Machine-learning estimates, not calculations

ML-estimated r²SCAN gives interstitial Lu (Lu_i) diffusion in 4H-SiC (q=+3) a migration barrier of 2.35 eV. ML-HSE gives a complex of a Ga-on-Sb antisite defect and a N interstitial defect (Ga_Sb–N_i) in zinc-blende GaSb in F-43m a pairing energy (> 0 is attractive) for (Ga_Sb–N_i)^0 from Ga_Sb^-1 + N_i^+1 of 1.18 eV. ML-estimated HSE gives a complex of Zr incorporated on the Al sublattice and a Mn interstitial defect (Zr_Al–Mn_i) in w-AlN a pairing energy (> 0 is attractive) for neutral defects of 1.02 eV. ML-estimated HSE predicts that a complex of a substitutional Ge dopant and a substitutional K dopant (Ge_C–K_C) in C in Fd-3m has a pairing energy (> 0 is attractive) for (Ge_C–K_C)^-3 from Ge_C^0 + K_C^-3 of -0.95 eV. ML-estimated HSE predicts that a complex of Al incorporated on the Si sublattice and a Si-site vacancy (Al_Si–V_Si) in α-quartz SiO2 in P3_221 has a pairing energy (> 0 is attractive) for Fermi level at the conduction band minimum of -2.17 eV. ML-HSE predicts that As on Ga's site next to In on Ga's site in wurtzite GaN in P63mc has a pairing energy (> 0 is attractive) for Fermi level at the valence band maximum of 0.07 eV. ML-r²SCAN predicts that interstitial Ge (Ge_i) diffusion in orthorhombic YF3 (q=0) has a migration barrier of 0.73 eV. ML-HSE predicts that a complex of La incorporated on the Mg sublattice and Y incorporated on the Mg sublattice (La_Mg–Y_Mg) in MgO in Fm-3m (remark: shallow levels aren't counted) has a transition level ε(0/+1) measured from the VBM of 6.14 eV. ML-estimated HSE predicts that a complex of I incorporated on the O sublattice and a Cl interstitial defect (I_O–Cl_i) in cubic Sc2O3 (remark: shallow levels aren't counted) has a transition level ε(0/+1) measured from the VBM of 3.56 eV. surrogate HSE gives a complex of Si incorporated on the Zr sublattice and Sr incorporated on the Hf sublattice (Si_Zr–Sr_Hf) in HfZrO4 in Pc (an ordered alloy) (remark: shallow levels aren't counted) a transition level ε(-2/0) measured down from the CBM of 4.01 eV. estimated HSE gives a complex of Ge incorporated on the In sublattice and W incorporated on the In sublattice (Ge_In–W_In) in ZB InP (remark: shallow levels aren't counted) a transition level ε(+1/+2) measured from the VBM of 1.04 eV. ML-estimated HSE predicts that a complex of Ta incorporated on the Hf sublattice and a Cr interstitial defect (Ta_Hf–Cr_i) in m-HfO2 (remark: shallow levels aren't counted) has a transition level ε(-1/0) measured down from the CBM of 0.87 eV. surrogate HSE predicts that a complex of F incorporated on the O sublattice and a Co interstitial defect (F_O–Co_i) in wurtzite ZnO has a pairing energy (> 0 is attractive) for (F_O–Co_i)^+3 from F_O^+1 + Co_i^+2 of -1.09 eV. ML-estimated HSE gives Si on As's site next to Y on Ga's site in zinc-blende GaAs in F-43m a pairing energy (> 0 is attractive) for Fermi level at the conduction band minimum of -0.12 eV. ML-predicted HSE predicts that a complex of a vanadium interstitial defect and a vanadium interstitial defect in tetragonal rutile SnO2 (remark: shallow levels aren't counted) has a transition level ε(+3/+4) measured from the VBM of 1.42 eV. ML-estimated HSE gives a complex of S incorporated on the O sublattice and interstitial O (S_O–O_i) in alpha-Al2O3 in R-3c a pairing energy (> 0 is attractive) for (S_O–O_i)^+4 from S_O^+3 + O_i^+1 of 2.24 eV. ML-HSE predicts that a complex of Ge incorporated on the Ga sublattice and a C interstitial defect (Ge_Ga–C_i) in beta-Ga2O3 has a pairing energy (> 0 is attractive) for Fermi level at the host's own trapped hole's level of -0.69 eV. surrogate HSE gives a complex of F incorporated on the O sublattice and Y incorporated on the In sublattice (F_O–Y_In) in bixbyite In2O3 a pairing energy (> 0 is attractive) for neutral defects of 0.1 eV. surrogate HSE gives a complex of Se incorporated on the N sublattice and a N-site vacancy (Se_N–V_N) in hexagonal BN a pairing energy (> 0 is attractive) for Fermi level at the valence band maximum of -0.47 eV. surrogate HSE predicts that a complex of C incorporated on the Zr sublattice and Sr incorporated on the Zr sublattice (C_Zr–Sr_Zr) in monoclinic ZrO2 in P2_1/c (remark: shallow levels aren't counted) has a transition level ε(-6/-4) measured from the VBM of 5.21 eV. ML-HSE predicts that Ge on Cd's site next to P on Te's site in zinc-blende CdTe in F-43m has a pairing energy (> 0 is attractive) for Fermi level in the middle of the gap of 0.91 eV. ML-r²SCAN gives interstitial S (S_i) diffusion in zinc-blende ZnSe (q=0) a migration barrier of 0.65 eV. ML-predicted HSE gives a complex of C incorporated on the W sublattice and F incorporated on the Se sublattice (C_W–F_Se) in 2H-WSe2 (remark: shallow levels aren't counted) a transition level ε(0/+1) measured from the VBM of 0.04 eV. estimated HSE gives a complex of Sn incorporated on the Ge sublattice and a Ge-site vacancy (Sn_Ge–V_Ge) in rutile GeO2 a pairing energy (> 0 is attractive) for (Sn_Ge–V_Ge)^-1 from Sn_Ge^0 + V_Ge^-1 of 0.43 eV.